| formula | space group | functional | spin polarisation of current [%] |
|---|---|---|---|
| Ni₃Sr | P6₃/mmc | ML-r2SCAN meta-GGA | 32 |
| VZn₈ | I4/mmm | ML-r2SCAN meta-GGA | -9 |
| HfRu₅Al₄ | P4/mmm | ML-r2SCAN meta-GGA | -5 |
| PuGe | Pnma | ML-r2SCAN meta-GGA | -22 |